Estimates for ideal, clean interfaces

Calculations on Fe(110) on a NbAs(101) substrate with ML-estimated r²SCAN+rVV10 yield a work of separation of 3.7 J/m².
Calculations on TaON(100) on an OsAl2(001) substrate with ML-estimated r²SCAN+rVV10 yield a work of separation of 2.4 J/m².
Calculations on Cu(110) on a Bi2Ir2O7(111) substrate with ML-estimated r²SCAN+rVV10 yield a work of separation of 2 J/m².
Calculations on PtTe2(0001) on a Bi(0001) substrate with ML-estimated r²SCAN+rVV10 yield a work of separation of 0.4 J/m².
Calculations on MoSi2(001) on a RbNdSe2(10-14) substrate with ML-estimated r²SCAN+rVV10 (remark: this method failed a lab check: work of separation) yield a work of separation of 0.9 J/m².
Calculations on SrHg(110) on a GaAs(110) substrate with ML-estimated r²SCAN+rVV10 (remark: this method failed a lab check: work of separation) yield a work of separation of 1.4 J/m².
Calculations on TiTe2(0001) on a PtCoO2(01-12) substrate with ML-estimated r²SCAN+rVV10 yield a work of separation of 0.7 J/m².
With ML-estimated r²SCAN+rVV10, we obtain for Im-3m Na(100) on P63/mmc Cr2AlC(10-10) a work of separation of 1 J/m².
With ML-estimated r²SCAN+rVV10, we obtain for Ir(001) on TaN(10−11) (ε-TaN structure) (remark: this method has passed no lab check, and failed one on pairs that react) a work of separation of 4.3 J/m².
Calculations on the Pb(111)/CaZrO3(001) (orthorhombic perovskite structure) interface with ML-estimated r²SCAN+rVV10 (remark: this method failed a lab check: a work of adhesion's change between two substrates) yield a work of separation of 0.5 J/m².
With ML-estimated r²SCAN+rVV10, we obtain for PtSn(10-11) on a TiH2(101) substrate a work of separation of 1.9 J/m².
With ML-estimated r²SCAN+rVV10, we obtain for P4/mmm CuAu(101) on P4/nmm PbBrF(001) (remark: this method failed a lab check: work of separation) a work of separation of 0.4 J/m².
Calculations on Gd3GaO6(110) on a BaO2(110) substrate with ML-estimated r²SCAN+rVV10 yield a work of separation of 1 J/m².
With ML-estimated r²SCAN+rVV10, we obtain for Al(110) on a Sr(0001) substrate a work of separation of 1.6 J/m².
With ML-estimated r²SCAN+rVV10, we obtain for ThNi2(0001) on a LuRh2(111) substrate a work of separation of 4 J/m².
With ML-estimated r²SCAN+rVV10, we obtain for TaIr3(100) on a Sc2Se3(001) substrate (remark: this method failed a lab check: work of separation) a work of separation of 2 J/m².